Output of a DFT surrogate (not calculations)

Xe(100) [Fm-3m]/Ca2Ge(100) [Pnma] / ML-r2SCAN+rVV10 with HSE06 band edges / valence band step from the substrate to the film: -5.95 eV
K2SiF6(110) [Fm-3m]/LaCuOSe(100) [P4/nmm] / ML-r2SCAN+rVV10 with HSE06 band edges / valence band step from the substrate to the film: -6.33 eV
Pnma BaCl2(100) on F-43m BeSe(100) / ML-r2SCAN+rVV10 with HSE06 band edges / valence band step from the substrate to the film: -2.89 eV
Al5C3N(0001) [P6_3/mmc]/BaS(100) [Fm-3m] / ML-r2SCAN+rVV10 with HSE06 band edges / valence band step from the substrate to the film: 0.96 eV
GaAs(111)B [F-43m]/SrMg2As2(10-11) [P-3m1] / ML-r2SCAN+rVV10 with HSE06 band edges / valence band step from the substrate to the film: 0.44 eV
I-42d CuBS2(110) on P-3m1 HfS2(0001) / ML-r2SCAN+rVV10 with HSE06 band edges / valence band step from the substrate to the film: 0.71 eV
BaO(100) [Fm-3m]/AlNbO4(001) [C2/m] / ML-r2SCAN+rVV10 with HSE06 band edges / valence band step from the substrate to the film: 2.32 eV
Ca3SiO(100) [Pnma]/YPtSb(110) [F-43m] / ML-r2SCAN+rVV10 with HSE06 band edges / valence band step from the substrate to the film: -0.18 eV
LaScO3(001) [Pnma]/TeO3(12-32) [R-3c] / ML-r2SCAN+rVV10 with HSE06 band edges / valence band step from the substrate to the film: 0.95 eV
Fm-3m SrCl2(111) on Ia-3 Y2O3(110) / ML-r2SCAN+rVV10 with HSE06 band edges / valence band step from the substrate to the film: -0.80 eV
ZrSe2(0001) [P-3m1]/Ba2ZnSb2(010) [Ibam] / ML-r2SCAN+rVV10 with HSE06 band edges / valence band step from the substrate to the film: -0.67 eV
BAsO4(100) [I-4]/AgBTe2(101) [I-42d] / ML-r2SCAN+rVV10 with HSE06 band edges / valence band step from the substrate to the film: -5.71 eV
Si3Ge(112) [P-4m2] [diamond structure (110)]/MgSe(100) [Fm-3m] / ML-r2SCAN+rVV10 with HSE06 band edges / valence band step from the substrate to the film: 1.68 eV
Sb2Te2Se(0001) [R-3m]/MgTi2O5(001) [Cmcm] / ML-r2SCAN+rVV10 with HSE06 band edges / valence band step from the substrate to the film: 1.98 eV
SnS2(0001) [P-3m1]/BeSe(111)A [F-43m] / ML-r2SCAN+rVV10 with HSE06 band edges / valence band step from the substrate to the film: -1.63 eV
P-4m2 HgCdTe2(112) [zincblende (110)] on I-42d CuInSe2(110) / ML-r2SCAN+rVV10 with HSE06 band edges / valence band step from the substrate to the film: 0.12 eV